Surrogate-model predictions

At the surrogate r2SCAN level, Si-vacancy-assisted migration of Si-site Y in hexagonal SiC [P6_3mc, hexagonal] (4H, -1 charge state) shows a migration barrier of 4.49 eV.